Li₂GeF₆ (space group P2₁/c, no. 14); ML-r²SCAN; lattice vibrational free energy at 1000 K -227 meV atom⁻¹
Ti₃Pd₃GeP₂ (space group Pbcm, no. 57); ML-r²SCAN; ε2 at 633 nm 22